tetragonal CuZn2InS4 in I-42m, substitutional Ge on the Zn site by ML-hybrid DFT (HSE06) (remark: further charges may be stable) → charge-state transition level (+/0) referenced to the VBM 1.11 eV
MgCoSiO4 in Pnma by ML-r2SCAN+U (remark: without LO-TO splitting) → highest optical phonon frequency at Γ 988 cm⁻¹
V (110) in contact with MoN-terminated MoN (11−20) by ML-r2SCAN+rVV10 (remark: this method failed a lab check) → work of separation 5.22 J/m2
hexagonal MnHfO3 in P63cm by ML-r2SCAN+U and PBEsol+U → clamped-ion dielectric permittivity ε(∞) 4.65
Ca2ZnAl in Pmc21 by ML-DFT-PBEsol → electrical resistivity at 300 K 40.1 micro-ohm cm
Sc2FeAl3 in P63/mmc, Al and Fe on each other's sites, charge: 0 by ML-DFT (r2SCAN) → site-exchange energy for two neighboring atoms 0.42 eV
rhombohedral TlCr2W2O3F9(10-11) surface in R32 by ML-r2SCAN+U → surface formation energy 0.85 J/m2
Al0.5625Ga0.4375As/In0.3125Al0.6875As0.5625Sb0.4375 on In0.125Al0.875Sb(001) by ML-HSE06 with spin–orbit coupling (remark: this method failed a lab check) → valence band discontinuity ΔEv (positive if higher in Al0.5625Ga0.4375As) 0.00 eV